Machine-learning estimates, not calculations

Task: estimate the ML-predicted r2SCAN+rVV10 result for Fm-3m Cu(100) on Pm-3m KMgH3(100) (remark: this method failed a lab check: work of separation).
Answer: separation work 0.69 J m-2

Task: estimate the ML-predicted r2SCAN+rVV10 result for hexagonal Na3Sb(0001) on cubic CdTe(110).
Answer: separation work 0.5 J m-2

Task: estimate the ML-predicted r2SCAN+rVV10 result for β-Mo2N(001) on hexagonal VP(10-10).
Answer: separation work 3 J m-2

Q: What does ML-predicted r2SCAN+rVV10 give for cubic BaSnO3(100) on orthorhombic KAuO2(010)?
A: The separation work is 0.66 J m-2.

Task: estimate the ML-predicted r2SCAN+rVV10 result for fcc Cu(111) on rhombohedral Fe2O3(0001) (remark: this method failed a lab check: work of separation).
Answer: separation work 1.7 J m-2

Q: What does ML-predicted r2SCAN+rVV10 give for tetragonal WB(001) on cubic LaS(100)?
A: The separation work is 2.05 J m-2.

Q: What does ML-predicted r2SCAN+rVV10 give for monoclinic Sr2Ru3O10(100) on orthorhombic Ag3PSe4(110) (remark: this method failed a lab check: work of separation)?
A: The separation work is 0.44 J m-2.

Q: What does ML-predicted r2SCAN+rVV10 give for Fm-3m PtIn2(111) on Pm-3m SrHg(110)?
A: The separation work is 1.54 J m-2.

Task: estimate the ML-predicted r2SCAN+rVV10 result for Pm-3n Mo3Si(100) on P63mc CdBr2(0001) [4H polytype] (remark: this method failed a lab check: work of separation).
Answer: separation work 0.58 J m-2

Task: estimate the ML-predicted r2SCAN+rVV10 result for Ce(111) on MoN-ended MoN(11−20) (δ-MoN structure) (remark: this method has passed no lab check, and failed one on pairs that react).
Answer: ideal work of separation (W_sep) 3.52 J m-2

Task: estimate the ML-predicted r2SCAN+rVV10 result for hexagonal MgB2(10-11) on hexagonal Mo2GaC(0001).
Answer: separation work 4.28 J m-2

Q: What does ML-predicted r2SCAN+rVV10 give for hexagonal LaCu2(10-11) on hexagonal WS2(0001) (remark: this method failed a lab check: work of separation)?
A: The separation work is 1.03 J m-2.

Q: What does ML-predicted r2SCAN+rVV10 give for cubic ZrB12(111) on cubic HfW2(111)?
A: The separation work is 8.16 J m-2.

Task: estimate the ML-predicted r2SCAN+rVV10 result for Pm-3m ScRh3(100) on P4/nmm LaCuOSe(101) (remark: this method failed a lab check: work of separation).
Answer: separation work 2.09 J m-2

Task: estimate the ML-predicted r2SCAN+rVV10 result for cubic BaNbO3(100) on cubic AgCl(100) (remark: this method failed a lab check: work of separation).
Answer: separation work 1.43 J m-2

Q: What does ML-predicted r2SCAN+rVV10 give for L12 NbRh3(110) on cubic CaS(100) (remark: this method failed a lab check: work of separation)?
A: The separation work is 1.53 J m-2.

Task: estimate the ML-predicted r2SCAN+rVV10 result for tetragonal NbPd3(112) on tetragonal Mo5Si3(101).
Answer: separation work 4.19 J m-2

Task: estimate the ML-predicted r2SCAN+rVV10 result for cubic Rb2O(110) on β-BeO2H2(001).
Answer: separation work 1.33 J m-2

Task: estimate the ML-predicted r2SCAN+rVV10 result for Cu3Au(111)/TaN-terminated ε-Fe2N-type Ta2N(10−11) (remark: this method has passed no lab check, and failed one on pairs that react).
Answer: ideal work of separation (W_sep) 2.5 J m-2

Task: estimate the ML-predicted r2SCAN+rVV10 result for cubic AcH2(110) on bcc Ta(110).
Answer: separation work 1.71 J m-2

Q: What does ML-predicted r2SCAN+rVV10 give for cubic TiN(100) on tetragonal Y2Ge2O7(001) (remark: this method failed a lab check: work of separation)?
A: The separation work is 1.32 J m-2.

Q: What does ML-predicted r2SCAN+rVV10 give for fcc Ni(100) on cubic Rb2O(111) (remark: this method failed a lab check: work of separation)?
A: The separation work is 0.62 J m-2.

Task: estimate the ML-predicted r2SCAN+rVV10 result for hexagonal NbAu2(10-10) on orthorhombic W2C(101).
Answer: separation work 5.5 J m-2

Q: What does ML-predicted r2SCAN+rVV10 give for hexagonal Ti2InN(10-10) on hexagonal NbSe2(0001)?
A: The separation work is 1.38 J m-2.